Machine-learning estimates, not calculations

Crystal & Space group & System & Method & Remark & Result \\
\hline
monoclinic HfO2 & - & substitutional I on the O sublattice paired with a Ta atom occupying a Hf site & ML-predicted HSE06 & shallow levels aren't counted & transition level above valence band (-1/-2) 5.29 eV \\
monoclinic ZrO2 & - & Ga on O's site next to Ga on Zr's site & ML-predicted HSE06 & shallow levels aren't counted & transition level above valence band (+4/+2) 2.12 eV \\
hexagonal GaN & - & nearest-neighbor pair of interstitial manganese and carbon in place of one gallium atom & ML-HSE06 & shallow levels aren't counted & +2/+1 charge-state transition energy above the VBM 2.16 eV \\
θ-Al2O3 & - & Mg on Al's site next to S on O's site & ML-HSE06 & shallow levels aren't counted & position of the +4/+2 level above the VBM 0.81 eV \\
quartz (SiO2) & P3221 & C_O-Nb_Si pair & ML-HSE06 & shallow levels aren't counted & +4/+3 level, VBM-referenced 0.08 eV \\
Hf0.5Zr0.5O2 in hafnia's polar orthorhombic form, with Hf and Zr in alternate (001) planes & - & Zn_Zr substitutional defect paired with an empty Zr lattice site at nearest-neighbour distance & ML-predicted HSE06 & shallow levels aren't counted & ε(-1/-2) referenced to the valence band edge 1.49 eV \\
h-BN & - & nearest-neighbour pair of an interstitial C atom and Ag substituting for B & ML-predicted HSE06 & shallow levels aren't counted & (0/-1) level measured from the valence band maximum 2.53 eV \\
C & Fd-3m & nearest-neighbor pair of a Be_i interstitial and substitutional O on the C sublattice & estimated HSE06 & shallow levels aren't counted & transition level for 0/-1 relative to the VBM 3.63 eV \\
β-Si3N4 & P63/m & Mg_Si-Na_i complex & estimated HSE06 & shallow levels aren't counted & transition level above valence band (+1/0) 0.1 eV \\
quartz-type GeO2 & - & lanthanum atom occupying a germanium site paired with an extra, interstitial nitrogen atom & ML-predicted HSE06 & shallow levels aren't counted & position of the +1/0 level above the VBM 2.23 eV \\
wurtzite AlN & P63mc & single Sn atom replacing Al paired with Mn on the Al sublattice at nearest-neighbour distance & estimated HSE06 & shallow levels aren't counted & +3/+2 level, VBM-referenced 0.08 eV \\
4H-SiC & P6₃mc, no. 186 & vanadium at an interstitial site next to hydrogen at an interstitial site & surrogate DFT-HSE06 & shallow levels aren't counted & (0/-) defect level above the top of the valence band 3.02 eV \\
rutile SnO2 & - & complex of Ca substituting for Sn and Mg replacing a Sn atom & ML-estimated HSE06 & shallow levels aren't counted & transition level above valence band (-2/-3) 2.09 eV \\
diamond cubic Si & Fd-3m & interstitial Cu next to interstitial vanadium (V, which isn't a vacancy) & ML-predicted HSE06 & shallow levels aren't counted & E(0/+) - E$_{VBM}$ 0.69 eV \\
GaSb-I & - & complex of an As_Ga substitution and a Cd atom occupying a Ga site & estimated HSE06 & shallow levels aren't counted & +1/0 ionization level above the VBM 0.49 eV \\
cubic In2O3 & - & nearest-neighbour pair of K substituting for In and a vacant In site & ML-predicted HSE06 & shallow levels aren't counted & ε(0/-1) referenced to the valence band edge 1.45 eV \\
zinc-blende ZnSe & F-43m & first-neighbour pair formed by the C-on-Se substitution and substitutional Sc on the Zn site & ML-estimated HSE06 & shallow levels aren't counted & transition level above valence band (+1/0) 0.15 eV \\